Estimates, from a fitted model

Columns: ML-estimated lattice constant c [Å]; ML-estimated highest optical phonon frequency [cm-1]; ML-estimated bulk modulus [gigapascals]; ML-estimated Debye characteristic temperature [K]; ML-estimated room-temperature thermal conductivity [W/mK]
hexagonal Co₅PtYGe₆ (P6/mmm, No. 191) = 7.52, 340, 165, 420, 13
rhombohedral CdEuSbO₄ (R3̄m, No. 166) = 10.30, 660, 90, 287, 2.4
tetragonal Ir₂BaAs₂ (I4/mmm, No. 139) = 13.28, 260, 83, 240, 12
NdAgGe3 (I4mm) = 10.29, 240, 83, 275, 16
Sr1.9Pb0.1KCuO5.24 (P4/mmm) = 10.62, 750, 65, 328, 1.8
hexagonal ScCa₃PO₃ (P6₃/mmc, No. 194) = 15.93, 570, 92, 522, 3.8
SrFPbBiSe3 (P4/nmm) = 18.20, 230, 44.7, 185, 0.70
hexagonal FeGaBi₃Se₇ (P6₃, No. 173) = 10.22, 230, 41.0, 180, 0.62
hexagonal Ni₉GaGd₂ (P6/mmm, No. 191) = 8.09, 310, 142, 359, 19
NdPNi2 (P6222) = 9.34, 330, 120, 318, 13
tetragonal AlH₉C₃ (P4₂/n, No. 86) = 5.86, 3300, 9.4, 334, 4.0
tetragonal Hg₃Y₂Si₅ (P4/mnc, No. 128) = 9.27, 380, 82, 276, 15
tetragonal Fe₂Ta₂Sr (I4/mmm, No. 139) = 14.13, 280, 83, 241, 8
SrZnGe (P63/mmc) = 8.70, 220, 51, 295, 2.7
hexagonal Nb₀.₇₅Ti₀.₂₅B₂ (P6/mmm, No. 191) = 4.018, 840, 274, 916, 80
tetragonal FeRbSi₂O₆ (I4₁/acd, No. 142) = 12.83, 1100, 59, 428, 3.4
hexagonal Ti₄Ta₆Sr₃O₂₆ (P6̄2m, No. 189) = 9.56, 980, 100, 427, 1.9
tetragonal Ce₀.₉Nd₀.₁FeSi₃ (I4mm, No. 107) = 8.86, 440, 115, 431, 4.6
SrGaAu (P63mc) = 6.45, 180, 59, 198, 19
trigonal SnBe₂Sr₃Ge₂As₆O₂₀ (P3̄c1, No. 165) = 9.22, 950, 66, 369, 1.5
rhombohedral GaCaLuO₄ (R3̄m, No. 166) = 19.84, 710, 132, 426, 4.2
tetragonal TmGe₂Ni₂ (I4/mmm, No. 139) = 9.81, 280, 126, 311, 21
ZrFe2Si2 (I4/mmm) = 9.12, 460, 169, 511, 10
trigonal Ga₂Se₄Ni (P3̄m1, No. 164) = 16.32, 320, 38.9, 213, 4.0
hexagonal Ru₂BaSi₉ (P6/mmm, No. 191) = 6.58, 460, 117, 456, 6.4
hexagonal CaLiLa (P6̄2m, No. 189) = 6.73, 250, 21.6, 197, 20
tetragonal Zr₀.₉Hf₀.₁O₂ (I4̄2d, No. 122) = 8.39, 730, 189, 541, 3.9
HoAgSb (P63/mmc) = 7.40, 170, 68, 228, 3.2
rhombohedral LaCsTe₂ (R3̄m, No. 166) = 28.36, 130, 25.4, 154, 1.2
tetragonal Ca₀.₄Eu₀.₆Ge₁.₉As₂ (I4/mmm, No. 139) = 14.34, 260, 52, 262, 2.9
rhombohedral LiRb₃H₁₂O₁₄Se₂ (R3c, No. 161) = 11.99, 2700, 19.3, 260, 0.73
rhombohedral Cd₀.₄Zn₀.₆Se (R3m, No. 160) = 25.34, 230, 59, 226, 3.1